# Properties predicted by machine learning for materials that may not exist (not simulated directly)

* Er₅Ga₃/β-Ga₂O₃(001): ML-r2SCAN with HSE06 band edges (remark: this method failed a lab check; 4f levels left out) electron Schottky barrier -0.16 eV